Estimated by a model fitted to DFT

Task: estimate the surrogate HSE06 result for the Cl_Si-N_C complex in 4H-SiC in P63mc.
Answer: fixed-charge binding energy (q = +3) -0.45 eV